Compound	Symmetry	Case	Theory	Remark	Result
triclinic Hf5 O14 Sn5	P1	-	ML-r2SCAN+U+rVV10	-	predicted E_gap 1.00 eV
amorphous Y54Co46 oxynitride with 28% N	-	-	ML-r2SCAN+rVV10	a learned potential made the glass	mass per unit volume 5.32 g/cm3
trigonal Ga1 Ir6 Y2	P-3m1	-	ML-DFT (r2SCAN)	-	formation energy per atom -0.64 eV/atom
rhombohedral Bi1 O3 Zn1	R3	-	ML-r2SCAN+U and HSE06	-	electronic contribution to the dielectric constant 5.69
monoclinic Ag1 Fe1 O6 Si2	C2/c	-	ML-r2SCAN+U	-	electron effective mass m* 33 mₑ
orthorhombic Ag3 Ca8 Cu3 Rh2	Pmm2	-	ML-DFT (r2SCAN)	-	predicted E_gap 0.00 eV
MoNi3 on top of AlP (001)	-	-	ML-r2SCAN with HSE06 band edges	this method failed a lab check	φ_Bn 0.80 eV
BSe	P63/mmc	(0001) surface	ML-r2SCAN+rVV10	-	ionisation energy 5.44 eV